(10-1) NiIrB surface (P2_1/m); ML-r2SCAN meta-GGA; work function φ 5.10 eV